Surrogate-model predictions

We ran ML-r²SCAN+rVV10 on Im-3m V(100) on Pm-3m RbGeI3(100) (remark: this method failed a lab check: work of separation) and found that its work of separation is 1.6 J m-2.
We ran ML-r²SCAN+rVV10 on Ni₃Si(100) grown on FeNi₃(100) and found that its work of separation is 6 J m-2.
We ran ML-r²SCAN+rVV10 on NbC(100) grown on BaCu₂O₂(001) (remark: this method failed a lab check: work of separation) and found that its work of separation is 1.3 J m-2.
When W₂B(101) grown on Bi₂O₃(010) is calculated with ML-r²SCAN+rVV10 (remark: this method failed a lab check: work of separation), the work of separation is 1.6 J m-2.
When I41/amd YSi2(103) on Pnma BaCu2S2(001) is calculated with ML-r²SCAN+rVV10 (remark: this method failed a lab check: work of separation), the work of separation is 1.9 J m-2.
We ran ML-r²SCAN+rVV10 on LaCu₂(10-11) grown on MoP(10-10) and found that its work of separation is 2.8 J m-2.
When Ca₄Bi₂O(001) grown on Ba₃SiO₅(001) is calculated with ML-r²SCAN+rVV10, the work of separation is 0.7 J m-2.
We ran ML-r²SCAN+rVV10 on HoMg(100) grown on La₂O₂Te(101) (remark: this method failed a lab check: work of separation) and found that its work of separation is 1.3 J m-2.
We ran ML-r²SCAN+rVV10 on ZrIr₃(111) grown on SrTiO₃(110) (remark: this method failed a lab check: work of separation) and found that its work of separation is 1.6 J m-2.
We ran ML-r²SCAN+rVV10 on HfH₂(101) grown on CaCN₂(01-12) (remark: this method failed a lab check: work of separation) and found that its work of separation is 0.8 J m-2.
We ran ML-r²SCAN+rVV10 on Na(110) grown on Ti₅Si₃(10-11) and found that its work of separation is 1.1 J m-2.
When cubic C(110) grown on Rb₂S₃(100) is calculated with ML-r²SCAN+rVV10, the work of separation is 1.3 J m-2.
When Cu₂MgSiSe₄(010) grown on AgCuS(001) is calculated with ML-r²SCAN+rVV10, the work of separation is 0.8 J m-2.
When Mo₂C(101) grown on Ho(0001) is calculated with ML-r²SCAN+rVV10, the work of separation is 4 J m-2.
We ran ML-r²SCAN+rVV10 on Sb₂Te₃(0001) grown on BaAgP(0001) and found that its work of separation is 0.7 J m-2.
We ran ML-r²SCAN+rVV10 on tetragonal MoO₂(100) grown on VNi₃(112) and found that its work of separation is 2.5 J m-2.